Task: estimate the ML-hybrid DFT (HSE06) result for the GaFeO$_{3}$(001) surface in No. 62 (from the bulk band edges).
Answer: E$_{vac}$ − E$_{VBM}$ 7.28 eV

Q: What does ML-r²SCAN+rVV10 give for C6H10N20O6 in P-1?
A: The predicted E$_{gap}$ is 1.98 eV.

Task: estimate the ML-DFT (r2SCAN) result for the CaSc$_{2}$Si$_{2}$(101) surface in No. 62.
Answer: surface energy γ 1.13 J m-2

Task: estimate the ML-r²SCAN+rVV10 result for Rb$_{2}$NiS$_{2}$ in No. 71 (remark: without LO-TO splitting).
Answer: highest phonon wavenumber at q = 0 (without LO–TO splitting) 344 cm^-1

Task: estimate the ML-r²SCAN+rVV10 result for amorphous La63C15H12N10 at 2.152 g/cm³ (remark: a learned potential made the glass).
Answer: Young's modulus 43.7 GPa

Task: estimate the ML-r²SCAN+rVV10 with HSE06 band edges result for the ZrS (001)/KDyS$_{2}$ (10-14) interface (remark: this method failed a lab check; 4f levels left out).
Answer: E$_{c}$ − E$_{F}$ at the interface 0.81 eV

Q: What does ML-DFT (r2SCAN) give for amorphous 63.2Al$_{2}$O$_{3}$–29.1SiO$_{2}$–7.7Na$_{2}$O (mol%) (remark: a learned potential made the glass)?
A: The static relative permittivity ε$_{r}$ is 7.49.

Task: estimate the ML-r²SCAN+rVV10 with HSE06 band edges result for a Cr (110)/rock salt-type LiF (001) stack.
Answer: E$_{c}$ − E$_{F}$ at the interface 5.62 eV